Values estimated by a neural network for known or invented materials (not first-principles results).

When LaFe2Al2 in I4/mmm is calculated with ML-r2SCAN, the predicted band gap is 0.00 eV.
When dititanium carbide (Ti2C) in Pn-3m is calculated with ML-r2SCAN, the mean linear thermal expansion at 300 K is 4.3 ppm/K.
When amorphous Ge15S54Hf31 is calculated with ML-r²SCAN+rVV10 (remark: a learned potential made the glass), the density is 7.13 g/cm³.
We ran ML-r²SCAN+U on Li3Pu2Tl3I12 in C2 and found that its predicted band gap is 1.49 eV.
When P-3m1 MgBr2(0001) on P63/m Nb3Se4(10-10) is calculated with ML-r²SCAN+rVV10 (remark: this method failed a lab check), the work of separation is 0.30 J/m².
When Na2HfO3 in P-1 is calculated with ML-r2SCAN, the electronic permittivity is 3.24.
We ran ML-r²SCAN+rVV10 with HSE06 band edges on cubic LiF(100) grown on orthorhombic RuSb2(010) and found that its valence offset (film less substrate) is -4.16 eV.
We ran ML-HSE06 with spin–orbit coupling on the In0.375Ga0.625As0.8125Sb0.1875–InAlP (75% In) heterointerface on InP(001) (remark: this method failed a lab check) and found that its electron barrier from the first layer into the second is 0.56 eV.
When Te on Cd's site in MgCdTe2 in P-4m2 is calculated with ML-HSE06 (remark: further charges may be stable), the transition level above valence band (+1/0) is 0.65 eV.
When the neutral point defect V_F in Ca2SeF2 in I4/mmm (under fluorine-rich conditions) is calculated with ML-r2SCAN, the formation energy is 7.18 eV.
When VHP2O7 in Ibam is calculated with ML-HSE06, on the structure from r²SCAN+U, the electronic permittivity is 2.91.
When monolayer ZrNCl on Nb2CS2 is calculated with ML-r²SCAN+rVV10, the unrelaxed work of separation is 0.25 J/m².
We ran ML-r2SCAN on the (011) surface of NbFeAl in Imma and found that its surface energy is 2.45 J/m².
We ran ML-r²SCAN+rVV10 on amorphous Zn41Ge35In24 oxide (remark: a learned potential made the glass) and found that its formation energy is -1.70 eV/atom.
When Al0.73B0.27O1.5 glass is calculated with ML-r²SCAN+rVV10 (remark: a learned potential made the glass), the formation energy is -3.03 eV/atom.
When Immm Li2PdO2(011) on I41/amd BaCu2O2(100) is calculated with ML-r²SCAN+rVV10 with HSE06 band edges, the valence offset (film less substrate) is -0.64 eV.